Ir2B (space group Pnma), neutral Ir vacancy, Ir-rich / ML-r2SCAN / defect formation energy without geometry optimisation 1.5 eV
Na3Eu(SiO3)3 (space group Ama2) / ML-r²SCAN and HSE06 / largest effective transverse piezoelectric coefficient of a clamped film 0.35 C m⁻²